Estimated by a model fitted to DFT

cubic NbN(100) grown on tetragonal BiOCl(001) by ML-estimated r2SCAN+rVV10 (remark: this method failed a lab check: work of separation) -> work of separation 0.61 J/m²